Estimated by a model fitted to DFT

- sapphire (alumina), substitutional Mn on the Al site next to substitutional Sn on the Al site: ML-HSE binding energy Eb (positive if bound) for Mn_Al²⁻ + Sn_Al⁻ ⇌ (Mn_Al-Sn_Al)³⁻ -0.2 eV
- baddeleyite-type hafnium oxide, interstitial Cu atom next to interstitial O: estimated HSE binding energy Eb (positive if bound) for EF = Ev + Eg/2 1.04 eV
- diamond cubic silicon (Fd3̄m, #227), substitutional Ag atom next to a substitutional Au atom: estimated HSE binding energy Eb (positive if bound) for Ag_Si⁰ + Au_Si⁰ ⇌ (Ag_Si-Au_Si)⁰ 1.72 eV
- zinc-blende GaP (F-43m), Zn on Ga's site next to interstitial F: ML-predicted HSE binding energy Eb (positive if bound) for p-type limit, EF = Ev 0.58 eV
- 4H-silicon carbide (P6₃mc, #186), substitutional Mg on the C site next to a Si-on-C antisite: ML-HSE binding energy Eb (positive if bound) for Mg_C⁰ + Si_C⁰ ⇌ (Mg_C-Si_C)⁰ 0.89 eV
- monoclinic gallium oxide, substitutional Be on the Ga site next to substitutional Sb on the Ga site: ML-HSE binding energy Eb (positive if bound) for Be_Ga⁻ + Sb_Ga⁰ ⇌ (Be_Ga-Sb_Ga)⁻ 0.27 eV
- wurtzite gallium nitride (P6₃mc, #186), substitutional Li on the Ga site next to substitutional Ti on the Ga site: surrogate HSE binding energy Eb (positive if bound) for neutral defects 3.07 eV
- HZO (HfZrO₄) (Pc, #7), substitutional P on the O site next to substitutional Ta on the Hf site, an ordered alloy: surrogate HSE binding energy Eb (positive if bound) for EF = Ev + Eg/2 0.69 eV
- germanium-I, substitutional As atom next to an interstitial Ni atom: ML-HSE binding energy Eb (positive if bound) for As_Ge⁺ + Niᵢ⁰ ⇌ (As_Ge-Niᵢ)⁺ -0.01 eV
- monoclinic zirconia (P2₁/c, #14), substitutional Ca on the Zr site next to an interstitial Li atom: ML-predicted HSE binding energy Eb (positive if bound) for Ca_Zr²⁻ + Liᵢ⁺ ⇌ (Ca_Zr-Liᵢ)⁻ 0.68 eV
- β-silicon nitride, substitutional C on the N site next to substitutional Zr on the Si site: surrogate HSE binding energy Eb (positive if bound) for C_N⁰ + Zr_Si⁰ ⇌ (C_N-Zr_Si)⁰ -0.44 eV
- bixbyite indium oxide (Ia3̄, #206), substitutional Br on the O site next to substitutional S on the O site: ML-predicted HSE binding energy Eb (positive if bound) for n-type limit, EF = Ec 0.21 eV
- α-quartz silica (P3₂21, #154), substitutional P on the Si site next to an interstitial K atom: ML-estimated HSE binding energy Eb (positive if bound) for n-type limit, EF = Ec 0.51 eV
- h-boron nitride, substitutional Na on the B site next to an interstitial H atom: estimated HSE binding energy Eb (positive if bound) for Na_B²⁻ + Hᵢ⁺ ⇌ (Na_B-Hᵢ)⁻ 4.93 eV
- IGZO (InGaZnO₄) (P2/m, #10), substitutional La on the Zn site next to substitutional W on the Zn site, an ordered alloy: ML-HSE binding energy Eb (positive if bound) for neutral defects -0.07 eV
- zinc blende SiGe, substitutional P on the Si site next to substitutional Se on the Ge site, an ordered alloy: estimated HSE binding energy Eb (positive if bound) for P_Si⁺ + Se_Ge⁰ ⇌ (P_Si-Se_Ge)⁺ 0.84 eV